Estimates, from a fitted model

# ML-estimated Debye temperature [kelvin]; ML-estimated thermal conductivity [W/(m K)]; ML-estimated Young's modulus E [gigapascals]
Fe2Mn = 440 18 210
YMn2.44Mg12.45Zn4.15In2.96 = 320 16 85
FeNiRh6 = 420 47 296
Li2Dy5In9 = 230 15 87
CaPb2S2O (Pmmn) = 190 1.0 52
BaPdIn3 = 200 23 70
Y3Sn2 = 270 2.0 106
BaNiP = 270 11 85
V0.66Ta0.34 = 290 14 129
Fe0.9Ga0.1 = 400 22 187
SiAsIr = 380 17 266
Yb0.1Pr2.9Ni1.89Sn7 = 250 14 94
Sc2RuSn2 = 300 4.1 130
HfNi2Ge = 300 9 154
HoMg2Ge2 = 330 15 99
Ba(FeO3)4 (Im-3) = 350 3.0 72